Machine-learning estimates, not calculations

estimated r2SCAN+rVV10 run on P63/mmc Co(10-10) on Pm-3m ZrRh3(111) finished: W_sep = 4.19 J m⁻²
estimated r2SCAN+rVV10 run on R-3c AlF3(10-14) on P3121 GaAsO4(01-12) finished: W_sep = 1.31 J m⁻²
estimated r2SCAN+rVV10 run on ruthenium aluminide (110) on top of rutile-structured germanium dioxide (101) (remark: this method failed a lab check: a work of adhesion's change between two substrates) finished: W_sep = 2.85 J m⁻²
estimated r2SCAN+rVV10 run on cubic magnesium oxide (100)/tetragonal InGaSb2(001) [zincblende (100)] interface finished: W_sep = 0.42 J m⁻²